Estimated by a model fitted to DFT

Compound	System	Method	Result
ferroelectric orthorhombic HfO2	complex of an Ag_Hf substitution and an Y atom occupying a Hf site	ML-estimated HSE06	binding energy of the +1 complex 0.68 eV
4H-SiC	interstitial Li next to a single Cl atom replacing C	ML-HSE06	binding energy (positive if they attract) (Fermi level at mid-gap) -0.01 eV